A fitted model's guesses for materials that may not exist

Task: estimate the ML-r2SCAN result for Ca₃LaPt₈ (R3m).
Answer: bulk modulus 149 GPa